Estimates from a network trained on simulations for possibly hypothetical materials.

formula	symmetry	case	functional	remark	result
SrMn2P2	Pnma, #62	(100) surface plane	ML-r2SCAN+rVV10	-	ionisation energy 3.40 eV
BaS3(100) (P-421m)/GaGeTe(0001) (R-3m) interface, lattice match 2	-	-	ML-r2SCAN+rVV10 with HSE06 band edges	-	barrier height for holes going from BaS3 to GaGeTe -1.12 eV
CuSbS2	Cc, #9	interstitial Cu	ML-hybrid DFT (HSE06)	further charges may be stable	(1+/0) level relative to the valence band maximum 1.34 eV
ScSr	Cmcm, #63	Sr_Sc + Sc_Sr antisite pair, charge: 0	ML-DFT (r2SCAN)	-	total energy change on exchanging the positions of two nearby atoms 0.92 eV